Surrogate-model predictions

surrogate r2SCAN+rVV10 predicts that Ag(111) on TaSi2(0001) (C40 structure) (remark: this method has passed no lab check, and failed one on pairs that react) has a work of separation of 2.3 J/m².